Estimated by a model fitted to DFT

ML-r2SCAN+rVV10 predicts that PtAs2(100) with a BaZrO3(100) overlayer has a work of separation W_sep of 0.96 J/m².
ML-r2SCAN+rVV10 gives Ge(100) with a Bi2O2S(110) overlayer a work of separation W_sep of 0.83 J/m².
ML-r2SCAN+rVV10 predicts that Mo2B(001) with a PaAs2(001) overlayer has a work of separation W_sep of 3.87 J/m².
ML-r2SCAN+rVV10 gives Fm-3m Co(110) on P-3m1 TiSe2(0001) a work of separation W_sep of 1.41 J/m².
ML-r2SCAN+rVV10 predicts that CuScO2(10-10) with a CuAu(001) overlayer (remark: this method failed a lab check: work of separation) has a work of separation W_sep of 1.53 J/m².
ML-r2SCAN+rVV10 gives Pnma Ir2Si(001) on Pm-3m ScRh3(100) a work of separation W_sep of 4.22 J/m².
ML-r2SCAN+rVV10 gives Cr(100) with an Al(111) overlayer a work of separation W_sep of 3.42 J/m².
ML-r2SCAN+rVV10 gives ScGe2(021) with a PtGe2(110) overlayer a work of separation W_sep of 1.77 J/m².
ML-r2SCAN+rVV10 gives Rh2P(111) with a Gd2BiO2(101) overlayer a work of separation W_sep of 1.61 J/m².
ML-r2SCAN+rVV10 predicts that the Ce(111)/TaC(001) interface (remark: this method has passed no lab check, and failed one on pairs that react) has a work of separation W_sep of 2.76 J/m².
ML-r2SCAN+rVV10 gives ZnCN2(110) with a cubic C(111) overlayer a work of separation W_sep of 1.64 J/m².
ML-r2SCAN+rVV10 predicts that DyH2(111) with a Ti3Se4(10-10) overlayer has a work of separation W_sep of 1.42 J/m².